Estimates, from a fitted model

# ML-estimated a-axis lattice constant [nm]; ML-estimated average atomic volume [Å³]; ML-estimated θ_D [K]
silver gallium rhodium selenide (Ag0.3Ga0.7Rh2Se4) (Fd-3m, #227) is 1.062 19.75 220
K4PbBr6 (R-3c) is 1.211 35.0 140
rubidium cesium palladium carbide (RbCsPdC2) (P-3m1, #164) is 0.5510 28.1 170
Pr2H2C (P-3m1, #164) is 0.4238 16.36 320
KNaLaTaO5 (P4/nmm, #129) is 0.5851 15.54 350
GaN0.93As0.07 (P63mc, #186) is 0.3418 12.02 600
Zn0.97Mg0.014Fe0.008In0.002Ca0.006CO3 (R-3c, #167) is 0.4767 9.47 540
Pr9Sb16Cl3 (P63/m, #176) is 0.910 28.2 220
CrInCo2 Heusler alloy is 0.6058 13.50 320
rubidium selenide (RbSe13) (Fm-3c, #226) is 1.130 29.2 150
MnPd4Y intermetallic (P6/mmm, #191) is 0.4812 16.83 290
mercury silicide (HgSi) (Pm-3m, #221) is 0.3600 20.6 150
KCaCo2F7 (Fd-3m) is 0.832 13.71 410
Nb0.85V0.15B (Fm-3m) is 0.5520 11.06 770
TbGa2Si2 (P-3m1) is 0.4142 19.71 340
InHCl (R-3m, #166) is 0.5452 21.9 150